| Formula | Symmetry | System | Method | Result |
|---|---|---|---|---|
| Pu₂CeK₃Se₆ | Cm | T/K = 300 | ML-r2SCAN+rVV10 | phonon thermal diffusivity D_ph 1.44 mm²/s |
| Pd₄Sr₂Si₃ | I4̄m2 | - | ML-r2SCAN | L* 79.0 |